Estimates for ideal, clean interfaces

{"compound": "L21 Co2FeAl(100)/bcc Cr(100)", "method": "surrogate r²SCAN+rVV10", "ideal work of separation [J/m^2]": 4.27}
{"compound": "cubic LaZn(110)/tetragonal SrWO4(001)", "method": "surrogate r²SCAN+rVV10", "remark": "this method failed a lab check: work of separation", "ideal work of separation [J/m^2]": 0.95}
{"compound": "tetragonal TaMoN(001)/tetragonal Ga2AsP(112) [zincblende (110)]", "method": "surrogate r²SCAN+rVV10", "remark": "this method failed a lab check: work of separation", "ideal work of separation [J/m^2]": 1.17}
{"compound": "CrB-type NiB(010)/cubic RbAu(100)", "method": "surrogate r²SCAN+rVV10", "remark": "this method failed a lab check: work of separation", "ideal work of separation [J/m^2]": 1.31}
{"compound": "tetragonal Hf5Te4(110)/cubic BN(110)", "method": "surrogate r²SCAN+rVV10", "remark": "this method failed a lab check: work of separation", "ideal work of separation [J/m^2]": 1.03}
{"compound": "trigonal TiS2(0001)/cubic GaSb(110)", "method": "surrogate r²SCAN+rVV10", "ideal work of separation [J/m^2]": 0.37}
{"compound": "P-31c Ti3O(10-11) on P63/mmc Nb2AlC(0001)", "method": "surrogate r²SCAN+rVV10", "ideal work of separation [J/m^2]": 4.08}
{"compound": "orthorhombic PbCl2(001)/tetragonal FeGa3(111)", "method": "surrogate r²SCAN+rVV10", "ideal work of separation [J/m^2]": 0.72}
{"compound": "tetragonal TiSb2(112)/monoclinic TaTe2(20-1)", "method": "surrogate r²SCAN+rVV10", "ideal work of separation [J/m^2]": 0.64}
{"compound": "cubic LaTe(100)/cubic Li3Sb(100)", "method": "surrogate r²SCAN+rVV10", "remark": "this method failed a lab check: work of separation", "ideal work of separation [J/m^2]": 0.98}
{"compound": "Fm-3m BaTe(100) on I-42d SiO2(100)", "method": "surrogate r²SCAN+rVV10", "ideal work of separation [J/m^2]": 1.43}
{"compound": "P42/mnm Ti2N(110) on Fm-3m LaTe(100)", "method": "surrogate r²SCAN+rVV10", "ideal work of separation [J/m^2]": 1.64}
{"compound": "Fm-3m TiC(100) on Fm-3m Li3Sb(100)", "method": "surrogate r²SCAN+rVV10", "remark": "this method failed a lab check: work of separation", "ideal work of separation [J/m^2]": 0.95}
{"compound": "MAX-phase Zr2InN(0001)/cubic YIr2(100)", "method": "surrogate r²SCAN+rVV10", "ideal work of separation [J/m^2]": 4.23}
{"compound": "tetragonal Sr4As2O(001)/tetragonal K2PtCl4(001)", "method": "surrogate r²SCAN+rVV10", "ideal work of separation [J/m^2]": 0.47}
{"compound": "cubic LuMg(111)/face-centered cubic Ni(110)", "method": "surrogate r²SCAN+rVV10", "ideal work of separation [J/m^2]": 4.04}
{"compound": "C49 ZrSi2(001)/rhombohedral Bi2Te2S(0001)", "method": "surrogate r²SCAN+rVV10", "remark": "this method failed a lab check: work of separation", "ideal work of separation [J/m^2]": 0.53}
{"compound": "orthorhombic ZrPtGe(001)/hexagonal SrAgP(0001)", "method": "surrogate r²SCAN+rVV10", "remark": "this method failed a lab check: work of separation", "ideal work of separation [J/m^2]": 1.85}
{"compound": "Ti(0001)/LaOBr(001)", "method": "surrogate r²SCAN+rVV10", "remark": "this method failed a lab check: a work of adhesion's change between two substrates", "ideal work of separation [J/m^2]": 0.76}
{"compound": "rock-salt CdO(100)/cubic BaS(100)", "method": "surrogate r²SCAN+rVV10", "ideal work of separation [J/m^2]": 0.67}
{"compound": "cubic Nb3Sn(100)/tetragonal AlGaAs2(100) [zincblende (110)]", "method": "surrogate r²SCAN+rVV10", "remark": "this method failed a lab check: work of separation", "ideal work of separation [J/m^2]": 2.23}
{"compound": "tetragonal NbP(001)/hexagonal BaAg5(10-10)", "method": "surrogate r²SCAN+rVV10", "ideal work of separation [J/m^2]": 2.6}
{"compound": "I41/amd CaCrO4(110) on Fm-3m HfO2(111)", "method": "surrogate r²SCAN+rVV10", "ideal work of separation [J/m^2]": 0.91}
{"compound": "hexagonal Nb3Se4(10-10)/cubic Ta3Al2C(110)", "method": "surrogate r²SCAN+rVV10", "ideal work of separation [J/m^2]": 2.36}
{"compound": "rock-salt InTe(111)/β′-NbRu(101)", "method": "surrogate r²SCAN+rVV10", "ideal work of separation [J/m^2]": 2.22}
{"compound": "α-B6O(01-12)/orthorhombic TlF(100)", "method": "surrogate r²SCAN+rVV10", "ideal work of separation [J/m^2]": 0.96}
{"compound": "I41/amd Mo2N(101) on Pnma ThS2(100)", "method": "surrogate r²SCAN+rVV10", "remark": "this method failed a lab check: work of separation", "ideal work of separation [J/m^2]": 2.57}
{"compound": "tetragonal YB4(110)/tetragonal NbP(101)", "method": "surrogate r²SCAN+rVV10", "ideal work of separation [J/m^2]": 2.81}
{"compound": "B2 TbMg(110)/hexagonal AlN(11-20)", "method": "surrogate r²SCAN+rVV10", "remark": "this method failed a lab check: work of separation", "ideal work of separation [J/m^2]": 1.91}
{"compound": "Fm-3m Pt(110) on P21/c LaTaO4(001)", "method": "surrogate r²SCAN+rVV10", "remark": "this method failed a lab check: work of separation", "ideal work of separation [J/m^2]": 1.4}
{"compound": "B2 VTc(111)/rock-salt InTe(111)", "method": "surrogate r²SCAN+rVV10", "ideal work of separation [J/m^2]": 3.25}
{"compound": "Fm-3m La(111) on Cmc21 MoP2(111)", "method": "surrogate r²SCAN+rVV10", "ideal work of separation [J/m^2]": 2.91}